# Output of a DFT surrogate for materials that may not exist

Formula & Space group & Method & Vibrational Helmholtz free energy at 298 K [meV per atom] \\
\hline
PtAu$_{2}$O$_{5}$ & Pmma, #51 & ML-r2SCAN meta-GGA & 38 \\
Tl$_{2}$PtO$_{2}$ & Immm, #71 & ML-r2SCAN+rVV10 & -31 \\
CrTaS$_{3}$ & P2$_{1}$/m, #11 & ML-r2SCAN meta-GGA & 9 \\
Cu2AuF6 & C2/c & ML-r2SCAN meta-GGA & -1 \\
RaTiO3 & Pm-3m & ML-r2SCAN meta-GGA & 22 \\
Sr2Mg7WSe2S6O4 & I4/m & ML-r2SCAN meta-GGA & 9 \\
Bi$_{2}$In$_{2}$Se$_{5}$ & P$\bar{3}$m1, #164 & ML-r2SCAN+rVV10 & -62 \\
Ca$_{3}$Si$_{2}$P$_{4}$ & C2/c, #15 & ML-r2SCAN+rVV10 & 10 \\
K$_{4}$ZnP$_{2}$ & R$\bar{3}$m, #166 & ML-r2SCAN+rVV10 & -44 \\
Ge$_{3}$O$_{3}$N$_{2}$ & Cm, #8 & ML-r2SCAN meta-GGA & 63 \\
La$_{3}$TlI$_{6}$Br$_{8}$ & C2/m, #12 & ML-r2SCAN+rVV10 & -80 \\
ZnMgTiO$_{4}$ & Imma, #74 & ML-r2SCAN+U & 48 \\